| Compound | Symmetry | System | Theory | VBM depth below vacuum [eV] |
|---|---|---|---|---|
| SnB$_{36}$P$_{36}$(0001) slab | P-3m1 | - | ML-r2SCAN+rVV10 | 4.7 |
| Hf$_2$Pb$_2$Si$_3$O$_{12}$(110) slab | P2$_1$3 | - | ML-DFT (r2SCAN) | 6.3 |
| Li$_2$O$_2$ (dilithium peroxide) | P6$_3$/mmc | (10-10) surface plane | ML-DFT (r2SCAN) | 3.5 |
| Ra2ZnN2 | I4/mmm | (110) surface | ML-DFT (r2SCAN) | 2.6 |
| Zn15O4Se11 | P3m1 | (11-21) surface | ML-DFT (r2SCAN) | 5.9 |
| AgIn$_5$Se$_8$ (silver indium selenide) | P-42m | (001) surface plane | ML-DFT (r2SCAN) | 5.8 |
| Sr$_7$Ga$_2$O$_{10}$ (strontium gallium oxide) | P-1 | (-212) surface plane | ML-r2SCAN+U | 4.1 |
| Mg$_6$Se$_5$S(010) slab | C2/m | - | ML-r2SCAN+rVV10 | 5.5 |